Surrogate-model predictions

[ML-HSE06] silicon, Ag substituting for Si with a single Cr interstitial as its nearest neighbour: energy lowering upon pairing, Ag_Si(-1) + Cr_i(+1) → Ag_Si–Cr_i(0) = 1.41 eV
[ML-predicted HSE06] wurtzite ZnO (space group P63mc), nearest-neighbour pair of the Be-on-Zn substitution and the V_Zn defect (remark: shallow levels aren't counted): ε(+1/0) above the valence band maximum = 0.35 eV
[ML-predicted HSE06] 4H-SiC (space group P63mc), Au_C-Si_C pair: neutral binding energy = 0.57 eV
[ML-estimated HSE06] monoclinic HfO2, substitutional Re on the Hf sublattice paired with an Y atom occupying a Hf site: binding energy in the neutral charge state = 3.57 eV
[ML-predicted HSE06] anatase TiO2, nearest-neighbor pair of S on the O site and an As atom occupying a Ti site (remark: shallow levels aren't counted): energy of the +5/+3 transition below the conduction band bottom = 1.73 eV
[surrogate r2SCAN] C (space group Fd-3m), Al_C bound to a nearest-neighbour C vacancy with charge +1, diamond-cubic: kinetic barrier to long-range diffusion = 8.31 eV
[ML-estimated HSE06] rock-salt MgO, Mn on Mg's site next to interstitial Co: energy released by the reaction Mn_Mg(+2) + Co_i(+2) → Mn_Mg–Co_i(+4) = -1.39 eV
[ML-estimated HSE06] tetragonal SrTiO3 (space group I4/mcm), Sc_Ti-Fe_i pair: binding energy of the neutral pair = 3.02 eV
[ML-estimated HSE06] bulk hexagonal BN, N at a site normally held by B and As on the B sublattice side by side: complex binding energy, As_B(+2) + N_B(0) → As_B–N_B(+2) = 0.67 eV
[surrogate HSE06] bulk 2H-WSe2, Ga in place of one Se atom paired with a Re atom occupying a W site (remark: shallow levels aren't counted): +1/0 thermodynamic level (from VBM) = 0.14 eV
[ML-predicted HSE06] cubic BAs (space group F-43m), As-on-B substitution directly beside Zr at a site normally held by B: energy released by the reaction As_B(+2) + Zr_B(+1) → As_B–Zr_B(+3) = -0.76 eV
[ML-estimated HSE06] rutile SnO2 (space group P42/mnm), Mn_i-N_i pair (remark: shallow levels aren't counted): +4/+3 thermodynamic level below the CBM = 2.55 eV
[estimated HSE06] α-Al2O3, substitutional F on the O site and Cu at an interstitial site on neighbouring sites (remark: shallow levels aren't counted): +3/+2 charge-state transition energy above the VBM = 2.27 eV
[ML-predicted HSE06] In2O3 (space group Ia-3), migration of interstitial iron, bixbyite, charge 0: migration enthalpy = 0.8 eV
[estimated HSE06] monoclinic Ga2O3, single Al atom replacing Ga adjacent to a single P atom replacing Ga (remark: shallow levels aren't counted): +2/0 level, VBM-referenced = 3.69 eV
[surrogate HSE06] Hf0.5Zr0.5O2 in hafnia's polar orthorhombic form, with Hf and Zr in alternate (001) planes, nearest-neighbour configuration of the P_O substitutional defect and the Ti_Zr substitutional defect: pair binding energy (P_O(+5) + Ti_Zr(0) → P_O–Ti_Zr(+5)) = 1.41 eV